A fitted model's guesses for known or invented materials (not calculations)

* zirconium in molybdenum at 700 K: ML-r2SCAN meta-GGA Gibbs energy of GB segregation -0.61 eV
* lanthanum in palladium at 900 K: ML-r2SCAN meta-GGA Gibbs energy of GB segregation -0.88 eV
* Hf in Pt at 400 K: ML-r2SCAN meta-GGA Gibbs energy of GB segregation -0.11 eV
* bromine in copper at 900 K: ML-r2SCAN meta-GGA Gibbs energy of GB segregation -1.09 eV
* Sb in Ag at 450 K: ML-r2SCAN meta-GGA Gibbs energy of GB segregation -0.19 eV
* iron in aluminum at 500 K: ML-r2SCAN meta-GGA Gibbs energy of GB segregation -0.36 eV
* titanium in copper at 400 K: ML-r2SCAN meta-GGA Gibbs energy of GB segregation -0.48 eV
* Co in hcp Co at 450 K: ML-r2SCAN meta-GGA Gibbs energy of GB segregation -0.10 eV
* chlorine in gold at 700 K: ML-r2SCAN meta-GGA Gibbs energy of GB segregation -0.52 eV
* strontium in ruthenium at 500 K: ML-r2SCAN meta-GGA Gibbs energy of GB segregation -1.68 eV
* bromine in hexagonal close-packed cobalt at 400 K: ML-r2SCAN meta-GGA Gibbs energy of GB segregation -1.16 eV
* carbon in aluminum at 900 K: ML-r2SCAN meta-GGA Gibbs energy of GB segregation -0.45 eV
* fluorine in cobalt at 750 K: ML-r2SCAN meta-GGA Gibbs energy of GB segregation -1.26 eV
* arsenic in tungsten at 700 K: ML-r2SCAN meta-GGA Gibbs energy of GB segregation -1.85 eV
* barium in copper at 450 K: ML-r2SCAN meta-GGA Gibbs energy of GB segregation -2.33 eV
* germanium in hexagonal close-packed cobalt at 400 K: ML-r2SCAN meta-GGA Gibbs energy of GB segregation -0.30 eV